formula & theory & remark & energy of formation from the elements [eV per atom] \\
\hline
amorphous Si0.87Al0.13O0.67N0.85 & ML-r2SCAN+rVV10 & a learned potential made the glass & -1.83 \\
amorphous C59Hf41 (ρ = 2.417 g/cm³) & ML-r2SCAN+rVV10 & a learned potential made the glass & -0.41 \\
amorphous Ge74Fe19Zr7 oxide & ML-r2SCAN+rVV10 & a learned potential made the glass & -1.90 \\
amorphous In61Ga18Ta13Zn8 oxide & ML-r2SCAN+rVV10 & a learned potential made the glass & -2.03 \\
amorphous Sn42Ca23In18Zn17 oxide & ML-r2SCAN+rVV10 & a learned potential made the glass & -2.01 \\
amorphous Fe72Co14B14 & ML-r²SCAN & a learned potential made the glass & 0.05 \\
amorphous Si42C26Na19N13 (ρ = 2.721 g/cm³) & ML-r2SCAN+rVV10 & a learned potential made the glass & -0.19 \\
amorphous ZnO-MgO-SnO2 (molar ratio 71:23:6) & ML-r2SCAN+rVV10 & a learned potential made the glass & -1.84 \\